ML-r2SCAN with HSE06 band edges gives N$_\text{O}$ in Hf$_{2}$BaO$_{5}$ (C2/m) (in the growth limit that most favours this defect) (remark: further charges may be stable) a defect formation energy E^f for a mid-gap Fermi level of 1.12 eV. ML-r2SCAN with HSE06 band edges predicts that Cs$_\text{i}$ in RbCs$_{2}$PO$_{4}$ (Imm2) (in the growth limit that most favours this defect) (remark: further charges may be stable) has a defect formation energy E^f for a mid-gap Fermi level of 1.19 eV. ML-r2SCAN with HSE06 band edges predicts that Sn-site Tb in rhombohedral CaSnB₂S₆ (R-3, #148) (under the most favorable growth conditions for the defect) (remark: further charges may be stable) has a defect formation energy E^f for a mid-gap Fermi level of 0.97 eV. ML-r2SCAN with HSE06 band edges gives V$_\text{O}$ in C$_{6}$H$_{8}$K$_{2}$O$_{8}$ (P2$_{1}$/c) (in the growth limit that most favours this defect) (remark: further charges may be stable) a defect formation energy E^f for a mid-gap Fermi level of 1.03 eV. an ML model of the study of a defect (r2SCAN+rVV10, against HSE06's band edges) gives F on Te's site in Zn3Al2Te6 (C2) (remark: further charges may be stable) a defect formation energy for a midgap Fermi level, minimized over the allowed atomic chemical potentials of 2.02 eV. ML-r2SCAN with HSE06 band edges gives interstitial Mg in HfO2 (C2/m) (in the growth that favours it most) (remark: further charges may be stable) a defect formation energy E^f for a mid-gap Fermi level of -1.37 eV. ML-r2SCAN with HSE06 band edges predicts that interstitial Al in CaAl2O4 (P21/m) (in the growth that favours it most) (remark: further charges may be stable) has a defect formation energy E^f for a mid-gap Fermi level of 3.19 eV. ML-r2SCAN+rVV10 with HSE06 band edges gives N$_\text{P}$ in Sn$_{2}$Ba$_{3}$P$_{4}$ (P2$_{1}$/c) (in the growth limit that most favours this defect) (remark: further charges may be stable) a defect formation energy E^f for a mid-gap Fermi level of 1.63 eV.